Machine-learning estimates for known or invented materials (not simulated directly):

Calculations on a stack with a mixed oxide of yttrium (75%) and indium (25%) between amorphous SiO2 and amorphous HfO2 with ML-r2SCAN (remark: a learned potential made the glass; this method failed a lab check; the HfO2 is largely crystalline) yield a threshold shift of -0.33 V.
Calculations on a stack with a mixed oxide of silver (50%) and ytterbium (50%) between amorphous SiO2 and amorphous HfO2 with ML-r2SCAN (remark: a learned potential made the glass; this method failed a lab check; the HfO2 is largely crystalline) yield a threshold shift of -0.79 V.
Calculations on a stack with a mixed oxide of strontium (75%) and lanthanum (25%) between amorphous SiO2 and amorphous HfO2 with ML-r2SCAN (remark: a learned potential made the glass; this method failed a lab check; the HfO2 is largely crystalline) yield a threshold shift of -1.06 V.
With ML-r2SCAN, we obtain for a stack with a mixed oxide of radium (50%) and technetium (50%) between amorphous SiO2 and amorphous HfO2 (remark: a learned potential made the glass; this method failed a lab check; the HfO2 is largely crystalline) a threshold shift of -0.87 V.
Calculations on a stack with a mixed oxide of cesium (50%) and gadolinium (50%) between amorphous SiO2 and amorphous HfO2 with ML-r2SCAN (remark: a learned potential made the glass; this method failed a lab check; the HfO2 is largely crystalline) yield a threshold shift of -1.19 V.
Calculations on amorphous SiO2/HfO2 with an oxide layer of 50% Nb and 50% Sm with ML-r2SCAN (remark: a learned potential made the glass; this method failed a lab check; the HfO2 is largely crystalline) yield a threshold shift of -0.25 V.
With ML-r2SCAN, we obtain for amorphous SiO2/HfO2 with an oxide layer of 75% Yb and 25% Nb (remark: a learned potential made the glass; this method failed a lab check; the HfO2 is largely crystalline) a threshold shift of -0.13 V.
Calculations on a stack with a mixed oxide of gallium (50%) and molybdenum (50%) between amorphous SiO2 and amorphous HfO2 with ML-r2SCAN (remark: a learned potential made the glass; this method failed a lab check; the HfO2 is largely crystalline) yield a threshold shift of -0.02 V.
With ML-r2SCAN, we obtain for a stack with a mixed oxide of niobium (75%) and bismuth (25%) between amorphous SiO2 and amorphous HfO2 (remark: a learned potential made the glass; this method failed a lab check; the HfO2 is largely crystalline) a threshold shift of -0.34 V.
Calculations on amorphous SiO2/HfO2 with an oxide layer of 75% Rb and 25% Cs with ML-r2SCAN (remark: a learned potential made the glass; this method failed a lab check; the HfO2 is largely crystalline) yield a threshold shift of -2.19 V.
Calculations on a stack with a mixed oxide of barium (75%) and vanadium (25%) between amorphous SiO2 and amorphous HfO2 with ML-r2SCAN (remark: a learned potential made the glass; this method failed a lab check; the HfO2 is largely crystalline) yield a threshold shift of -1.14 V.
Calculations on a stack with a mixed oxide of lithium (75%) and lanthanum (25%) between amorphous SiO2 and amorphous HfO2 with ML-r2SCAN (remark: a learned potential made the glass; this method failed a lab check; the HfO2 is largely crystalline) yield a threshold shift of -0.84 V.